Estimated by a model fitted to DFT

YCu₅ (101̄0) covered by PtTe₂ (0001) was studied in ML-estimated r2SCAN+rVV10, where its work of separation (WoS) equals 1.7 J m⁻².

Within ML-estimated r2SCAN+rVV10, R-3m Bi(01-12) on Im-3m Li(110) is found to have a work of separation (WoS) of 1.4 J m⁻².

HfO₂ (011) [Pbca] covered by BaNbO₃ (111) was studied in ML-estimated r2SCAN+rVV10 (remark: this method failed a lab check: work of separation), where its work of separation (WoS) equals 2.13 J m⁻².

Within ML-estimated r2SCAN+rVV10, KCuO₂ (110) covered by Co₂MnSi (110) (remark: this method failed a lab check: work of separation) is found to have a work of separation (WoS) of 1.03 J m⁻².

Within ML-estimated r2SCAN+rVV10, CaCO₃ (0001) covered by Ca (111) (remark: this method failed a lab check: work of separation) is found to have a work of separation (WoS) of 0.88 J m⁻².

TiRe (111) covered by TiGe₂ (010) was studied in ML-estimated r2SCAN+rVV10, where its work of separation (WoS) equals 4.5 J m⁻².

BaPbO₃ (110) covered by Ti₃SiC₂ (0001) was studied in ML-estimated r2SCAN+rVV10 (remark: this method failed a lab check: work of separation), where its work of separation (WoS) equals 4.79 J m⁻².

P63/mmc Dy(0001) on Pm-3m Cu3Au(111) was studied in ML-estimated r2SCAN+rVV10, where its work of separation (WoS) equals 3.13 J m⁻².

Cu₆Sn₅ (001) covered by WSi₂ (101) was studied in ML-estimated r2SCAN+rVV10, where its work of separation (WoS) equals 2.26 J m⁻².

AuSn₄ (001) covered by Hf₂S (0001) was studied in ML-estimated r2SCAN+rVV10, where its work of separation (WoS) equals 3.02 J m⁻².

Ta₅N₆ (0001) covered by Nb₂C (100) was studied in ML-estimated r2SCAN+rVV10, where its work of separation (WoS) equals 4.43 J m⁻².

Within ML-estimated r2SCAN+rVV10, the Cu₃Au (111)–Ta₂Si (101) interface (remark: this method has passed no lab check, and failed one on pairs that react) is found to have an interfacial cleavage energy of 3.54 J m⁻².

Cmcm ZrSi2(010) on Pbcn FeAl3Si2(001) was studied in ML-estimated r2SCAN+rVV10, where its work of separation (WoS) equals 3.04 J m⁻².

Ti₅Al₂C₃ (0001) covered by HfN (100) was studied in ML-estimated r2SCAN+rVV10, where its work of separation (WoS) equals 2.61 J m⁻².

Within ML-estimated r2SCAN+rVV10, LaCd (110) covered by YGa₂ (112̄0) is found to have a work of separation (WoS) of 2.08 J m⁻².

Pm-3m YZn(100) on Im-3m W(100) was studied in ML-estimated r2SCAN+rVV10, where its work of separation (WoS) equals 4.04 J m⁻².

P63/mmc Tb(0001) on Im-3m Ta(111) was studied in ML-estimated r2SCAN+rVV10, where its work of separation (WoS) equals 3.56 J m⁻².

ScAl₃ (100) covered by Ba₂Nb₅O₉ (001) was studied in ML-estimated r2SCAN+rVV10, where its work of separation (WoS) equals 1.85 J m⁻².

Within ML-estimated r2SCAN+rVV10, Bi (011̄2) covered by MgB₂ (101̄0) is found to have a work of separation (WoS) of 1.2 J m⁻².

Within ML-estimated r2SCAN+rVV10, ZrRu (110) covered by Zr₅Ge₃ (101̄0) is found to have a work of separation (WoS) of 4.02 J m⁻².

Within ML-estimated r2SCAN+rVV10, Ta₂Ni (211) covered by Rh (111) is found to have a work of separation (WoS) of 6.19 J m⁻².

Within ML-estimated r2SCAN+rVV10, Ba₂ZnBi₂ (110) covered by Hf₂S (0001) (remark: this method failed a lab check: work of separation) is found to have a work of separation (WoS) of 1.41 J m⁻².

P4/mbm RbAlF4(001) on Fm-3m Li2Se(111) was studied in ML-estimated r2SCAN+rVV10, where its work of separation (WoS) equals 0.18 J m⁻².

Pr₂O₂Se (0001) covered by bcc W (110) was studied in ML-estimated r2SCAN+rVV10 (remark: this method failed a lab check: work of separation), where its work of separation (WoS) equals 1.86 J m⁻².